Provenance: each value below was estimated by a machine-learned model emulating the named method, and none was calculated or measured. Some random noise has been added.

The segregation energy per dopant atom obtained with surrogate r2SCAN for amorphous SnO2 on Si(001) with an extra Cu atom between lattice sites at the interface (remark: an idealized interface; a learned potential made the glass) is -0.3 eV.
For the pair binding energy for Al at an interstitial site adjacent to the W-on-Ge substitution in SiGe, ordered as zinc blende (the real alloy is random) (remark: all defects neutral), the surrogate HSE06 value is 2.7 eV.
The predicted defect-defect binding energy for Co at a site normally held by Cd as a nearest neighbour of one O atom in an interstitial position in zinc-blende CdTe (remark: all defects neutral), using surrogate HSE06, is about 1.62 eV.
The table lists the surrogate r2SCAN best-site segregation energy (interface minus semiconductor interior) for interstitial N at the boundary between Si(001) and a film of TaMoN (remark: an idealized interface) as -3.4 eV.
Method: surrogate r2SCAN; property: segregation energy; structure: a single Te atom replacing Si at the plane of contact between BaSi (relaxed from COD 2311051) and Si(001) (remark: an idealized interface); value: -3.06 eV.
Going by surrogate HSE06, the total cluster binding energy for a dopant-vacancy complex of composition Sb3InV in Si (Fd-3m) (remark: all defects neutral) should be about 6.21 eV.
The segregation energy per dopant atom that surrogate r2SCAN assigns to one W atom in an interstitial position at the interface that SiGe(001) forms with La (remark: an idealized interface) is -2.5 eV.
Turning to Tl(0001) deposited over P at 0.86 monolayer coverage on Ga2O3(100) (β-gallia structure) (remark: this method failed a lab check: a work of adhesion's change between two substrates), the surrogate r2SCAN+rVV10 impurity-modified work of separation amounts to 0.45 J/m².
Within surrogate r2SCAN, the segregation energy for the YIn/Si(111) heterointerface hosting the Ga_Si substitutional defect (remark: an idealized interface) comes to -1.1 eV.
Estimated vacancy-dopant cluster binding energy (amount by which the neutral cluster lies below all its isolated neutral parts) for a vacancy whose nearest neighbours include two S and one B in silicon (surrogate HSE06): 6.04 eV.
The entry for substitutional Zn on the Ge site immediately neighbouring an extra H atom between lattice sites in SiGe (remark: all defects neutral) records the surrogate HSE06 defect-pair binding energy as 2.46 eV.
If surrogate HSE06 is used for a complex of an extra N atom on the monolayer and one Ge atom in place of a host Te atom at nearest-neighbour separation in monolayer MoTe2, the resulting defect binding energy (pair and separate parts all uncharged, positive means bound) is 0.79 eV.
Applied to the LaGe/Si(111) interface with substitutional In (remark: an idealized interface), surrogate r2SCAN gives the dopant segregation energy (positive if the dopant prefers the semiconductor interior to every interface site) as about -0.9 eV.
For a system consisting of a layer of Mg(0001) on a substrate of ζ-Fe2N-type Mo2C(111) with a sheet density of 7.1e14 Mg atoms per cm² sandwiched between them (remark: not checked against measurements), the surrogate r2SCAN relaxed work of separation is about 1.83 J/m2.
The surrogate r2SCAN result for the best-site segregation energy (interface minus semiconductor interior) of the In-on-Ge substitution at the Ge(110) face beneath a layer of Ag (remark: an idealized interface) is -0.57 eV.
In the surrogate HSE06 description of a single N interstitial with a single Ba atom replacing Si as its nearest neighbour in SiGe, the neutral-pair binding energy is 2.0 eV.
In surrogate HSE06, the pairwise binding energy associated with the Co_Ga substitutional defect in the first coordination shell of an extra S atom between lattice sites in wurtzite GaN (remark: all defects neutral) is about 2.2 eV.
Question: For an interstitial Nb atom where Ni3Ge meets Si(110) (remark: an idealized interface), what is the best-site segregation energy (interface minus semiconductor interior) in surrogate r2SCAN? Answer: -1.73 eV.
